Neural-network predictions for possibly hypothetical materials.

- Sr-Ir-Al compound Sr6IrAl in No. 38: ML-DFT (r2SCAN) ħω_p 2.13 eV